Surrogate-model predictions

{"formula": "beta-Ga2O3", "case": "Lu on Ga's site next to interstitial H", "xc": "surrogate HSE06", "pair binding energy (Lu_Ga(0) + H_i(+1) → Lu_Ga–H_i(+1)) [eV]": 0.1}
{"formula": "Ru", "sg": "P63/mmc", "case": "vacancy-mediated W_Ru (V_Ru partner), hcp", "xc": "ML-estimated r2SCAN", "migration barrier [eV]": 2.44}
{"formula": "alpha-Al2O3", "case": "substitutional Be on the Al site as a nearest neighbour of N occupying one O site", "xc": "ML-predicted HSE06", "pair binding energy (Be_Al(0) + N_O(+1) → Be_Al–N_O(+1)) [eV]": 2.01}
{"formula": "ZnSe", "case": "F(Se) diffusing via V(Se) in the +1 charge state, zinc-blende", "xc": "estimated r2SCAN", "migration barrier [eV]": 2.08}
{"formula": "hexagonal La2O3", "case": "As on O's site next to interstitial Fe", "xc": "estimated HSE06", "remark": "shallow levels aren't counted", "transition level for +8/+7 relative to the VBM [eV]": 0.87}
{"formula": "zinc-blende GaAs", "case": "La on Ga's site next to a vacancy of Ga", "xc": "surrogate HSE06", "reaction energy gain for La_Ga(0) + v_Ga(0) → La_Ga–v_Ga(0) [eV]": 0.66}
{"formula": "wurtzite ZnO", "case": "V_O-Li_i complex", "xc": "ML-HSE06", "remark": "shallow levels aren't counted", "ε(+3/+1) referenced to the valence band edge [eV]": 1.14}
{"formula": "monoclinic HfO2", "sg": "P21/c", "case": "C replacing a Hf atom paired with Se in place of one O atom", "xc": "estimated HSE06", "remark": "shallow levels aren't counted", "-2/-4 transition level relative to the CBM (downward) [eV]": 0.65}
{"formula": "zinc-blende SiGe", "sg": "F-43m", "case": "nearest-neighbour configuration of Ag on the Si sublattice and substitutional B on the Ge site, an ordered alloy", "xc": "ML-estimated HSE06", "remark": "shallow levels aren't counted", "0/-1 level relative to the VBM [eV]": 0.32}
{"formula": "SiC", "sg": "P63mc", "case": "substitutional Bi on the C sublattice diffusing with a C vacancy with charge -2, 4H", "xc": "ML-HSE06", "long-range migration barrier [eV]": 4.3}
{"formula": "HfZrO4", "sg": "Pc", "case": "1NN complex of an empty Zr lattice site with interstitial Li, an ordered alloy", "xc": "ML-HSE06", "binding energy of the complex formed via v_Zr(-4) + Li_i(+1) → v_Zr–Li_i(-3) [eV]": 2.77}
{"formula": "BN", "case": "interstitially diffusing Cu carrying total charge +2, hexagonal", "xc": "ML-r2SCAN", "hopping barrier for long-range diffusion [eV]": 0.29}
{"formula": "rutile SnO2", "sg": "P42/mnm", "case": "substitutional Ti on the Sn sublattice beside N substituting for O", "xc": "estimated HSE06", "binding energy (positive if they attract) (N_O(+3) + Ti_Sn(0) → N_O–Ti_Sn(+3)) [eV]": 1.05}
{"formula": "litharge-type SnO", "case": "complex of Mg at a Sn site and Ti substituting for Sn", "xc": "surrogate HSE06", "neutral-state association energy [eV]": 0.05}
{"formula": "monoclinic ZrO2", "case": "one Se atom in place of a host O atom immediately neighbouring substitutional N on the O site", "xc": "ML-predicted HSE06", "fixed-charge binding energy (q = +7) [eV]": -0.05}
{"formula": "rhombohedral LaAlO3", "sg": "R-3c", "case": "C_Al-Zr_La pair", "xc": "surrogate HSE06", "binding energy at E_F = mid-gap [eV]": 0.45}
{"formula": "anatase TiO2", "sg": "I41/amd", "case": "complex of a Co atom at an interstitial site and an extra, interstitial F atom", "xc": "ML-HSE06", "complex binding energy for total charge +3 [eV]": 0.15}
{"formula": "bixbyite In2O3", "sg": "Ia-3", "case": "nearest-neighbor pair of lithium on the indium site and carbon substituting for oxygen", "xc": "estimated HSE06", "remark": "shallow levels aren't counted", "ε(+4/+2) referenced to the valence band edge [eV]": 1.87}
{"formula": "wurtzite GaN", "case": "Sn on Ga's site next to interstitial Cu", "xc": "ML-predicted HSE06", "energy released by the reaction Sn_Ga(+1) + Cu_i(-1) → Sn_Ga–Cu_i(0) [eV]": 0.83}
{"formula": "silicon", "case": "Na interstitial beside interstitial H", "xc": "estimated HSE06", "association energy for H_i(+1) + Na_i(+1) → H_i–Na_i(+2) [eV]": -0.32}
{"formula": "sinoite (Si2N2O)", "case": "F on O's site next to Zr on Si's site", "xc": "estimated HSE06", "binding energy, neutral complex from neutral partners [eV]": 0.94}
{"formula": "alpha-quartz GeO2", "case": "S-on-O substitution and Ta occupying one Ge site side by side", "xc": "surrogate HSE06", "remark": "shallow levels aren't counted", "energy of the +3/+1 transition above the valence band top [eV]": 1.04}
{"formula": "HfSiO4", "sg": "I41/amd", "case": "Be on Hf's site next to Ti on Hf's site", "xc": "surrogate HSE06", "remark": "shallow levels aren't counted", "-3/-4 thermodynamic level below the CBM [eV]": 0.29}
{"formula": "β-Si3N4", "case": "nearest-neighbor pair of a Be atom at an interstitial site and C at a Si site", "xc": "ML-estimated HSE06", "binding energy for C_Si(-4) + Be_i(0) → C_Si–Be_i(-4) [eV]": 3.55}
{"formula": "zircon, ZrSiO4", "case": "Ca_Zr substitutional defect with the Zr_i defect as its nearest neighbour", "xc": "ML-estimated HSE06", "binding energy of the neutral pair [eV]": 10.62}
{"formula": "ZnTe", "case": "interstitially diffusing Zr carrying total charge 0, zinc-blende", "xc": "ML-predicted r2SCAN", "migration enthalpy [eV]": 1.41}
{"formula": "α-quartz SiO2", "case": "complex of an O vacancy and a Fe atom at an interstitial site", "xc": "ML-HSE06", "binding energy (positive if they attract) (v_O(-1) + Fe_i(-1) → v_O–Fe_i(-2)) [eV]": 1.17}
{"formula": "zinc-blende CdTe", "case": "single Be atom replacing Cd directly beside the Br_Te substitutional defect", "xc": "ML-predicted HSE06", "energy lowering upon pairing, Be_Cd(0) + Br_Te(+1) → Be_Cd–Br_Te(+1) [eV]": 0.01}
{"formula": "wurtzite BeO", "sg": "P63mc", "case": "Zr_Be substitution paired with the Be vacancy", "xc": "ML-HSE06", "binding energy (positive if they attract) (Zr_Be(0) + v_Be(-2) → Zr_Be–v_Be(-2)) [eV]": 0.87}
{"formula": "Sc2O3", "case": "F on interstitial sites carrying total charge -1, bixbyite", "xc": "ML-HSE06", "rate-limiting migration barrier [eV]": 1.47}
{"formula": "C", "sg": "Fd-3m", "case": "extra, interstitial Na atom beside N substituting for C", "xc": "ML-predicted HSE06", "pair binding energy (N_C(0) + Na_i(+1) → N_C–Na_i(+1)) [eV]": 0.83}